Estimates from a network trained on simulations for materials that may not exist

Formula & Symmetry & Method & C12 [GPa] \\
\hline
Mo$_2$NiZn$_4$Zr$_{24}$C$_{13}$ & Cm, no. 8 & ML-DFT (r2SCAN) & 90 \\
Y$_5$Si$_4$Zn & P4/mmm, no. 123 & ML-DFT (r2SCAN) & 53 \\